Machine-learning estimates, not calculations

a film of trigonal Ti₂O (101̄0) on hexagonal WSe₂ (0001) was studied in ML-estimated r2SCAN+rVV10 (remark: this method failed a lab check: work of separation), where its ideal work of separation equals 1.7 J/m^2.